Estimated by a model fitted to DFT

Formula & Functional & Work of separation per unit area [J m⁻²] \\
\hline
cubic KNiF$_3$ (100) on top of orthorhombic Bi$_2$TeO$_6$ (010) & surrogate r2SCAN+rVV10 & 1.19 \\
tetragonal ZrS (001) on top of bcc V (100) & surrogate r2SCAN+rVV10 & 2.48 \\